Estimated by a model fitted to DFT

rutile GeO2 [P42/mnm], 1NN complex of substitutional Ca on the Ge site with S occupying one O site / ML-estimated HSE06 / reaction energy gain for Ca_Ge(-1) + S_O(0) → Ca_Ge–S_O(-1): 0.95 eV
zinc-blende GaP, nearest-neighbour configuration of Mg occupying one Ga site and one C atom in place of a host Ga atom / ML-HSE06 / binding energy for all-neutral constituents: 2.23 eV
β-Ga2O3, complex of Cl replacing an O atom and P on the O site / ML-predicted HSE06 / fixed-charge binding energy (q = 0): 0.5 eV
bixbyite In2O3, nearest-neighbour configuration of substitutional Re on the In site and one Li atom in an interstitial position / ML-HSE06 / binding energy of the pair in charge state +4: -1 eV
4H-SiC, Cr_i-F_i complex / ML-estimated HSE06 / binding energy (positive if they attract) (Cr_i(+2) + F_i(+1) → Cr_i–F_i(+3)): 0.07 eV
2H-MoS2, nearest-neighbor pair of an extra, interstitial H atom and an Al_Mo substitution / estimated HSE06 / association energy for Al_Mo(-2) + H_i(+1) → Al_Mo–H_i(-1): 1.35 eV
alpha-Ge, indium on the germanium site next to a chromium interstitial / ML-HSE06 / pair binding energy for a Fermi level at the conduction band's bottom: 0.49 eV
alpha-Al2O3 [R-3c], substitutional Mg on the Al site as a nearest neighbour of the Sn_Al substitutional defect / ML-predicted HSE06 / binding energy of the complex formed via Mg_Al(-1) + Sn_Al(+1) → Mg_Al–Sn_Al(0): 0.57 eV